Surrogate-model predictions

Q: What does ML-estimated HSE06 give for Ba(Zr)-Co(i) in monoclinic zirconia (remark: shallow levels aren't counted)?
A: The transition level ε(−2/−3) measured from the VBM is 5.11 eV.

Task: estimate the surrogate HSE06 result for Al on Hf's site next to interstitial Mn in HfO2 (Pca21) (remark: shallow levels aren't counted).
Answer: transition level ε(−1/−2) measured from the VBM 4.91 eV

Task: estimate the ML-estimated HSE06 result for Be(Si)-F(i) in 3C-silicon carbide.
Answer: complex binding energy for Be(Si)^0 + F(i)^+1 ⇌ (Be(Si)–F(i))^+1 (positive means attraction) 2.27 eV

Q: What does ML-predicted HSE06 give for Be on Al's site next to interstitial Mn in α-Al2O3 (R-3c)?
A: The complex binding energy for Be(Al)^-1 + Mn(i)^+3 ⇌ (Be(Al)–Mn(i))^+2 (positive means attraction) is 2.62 eV.

Task: estimate the surrogate HSE06 result for Be(Zr)-C(O) in HZO (HfZrO4) (Pc) (atomically ordered alloy).
Answer: complex binding energy for Be(Zr)^-2 + C(O)^-2 ⇌ (Be(Zr)–C(O))^-4 (positive means attraction) -0.62 eV

Q: What does estimated HSE06 give for Re(Al)-Sb(Al) in aluminum nitride (AlN)?
A: The complex binding energy for neutral pair from neutral constituents (positive means attraction) is 0.8 eV.

Task: estimate the estimated HSE06 result for Mn(i)-N(i) in silicon (Si) (remark: shallow levels aren't counted).
Answer: transition level ε(+1/0) measured down from the CBM 0.54 eV

Q: What does ML-r²SCAN give for Bi migration by the vacancy mechanism in C (Fd-3m) (diamond-cubic, on C's site, paired with a vacancy of C, charge -2)?
A: The migration barrier is 9.7 eV.

Task: estimate the ML-HSE06 result for F(i)-F(i) in beta-gallium oxide (C2/m) (remark: shallow levels aren't counted).
Answer: transition level ε(−1/−2) measured from the VBM 1.81 eV

Q: What does ML-estimated HSE06 give for La(Ga)-V(Ga) in gallium nitride (GaN) (remark: shallow levels aren't counted)?
A: The transition level ε(+2/+1) measured down from the CBM is 2.79 eV.

Task: estimate the ML-predicted r²SCAN result for Be diffusing interstitially in zinc-blende boron nitride (F-43m) (doubly positive).
Answer: migration barrier 1.72 eV

Task: estimate the surrogate HSE06 result for Cu on Hf's site next to In on Si's site in HfSiO4 (I41/amd).
Answer: complex binding energy for Cu(Hf)^0 + In(Si)^0 ⇌ (Cu(Hf)–In(Si))^0 (positive means attraction) 1.3 eV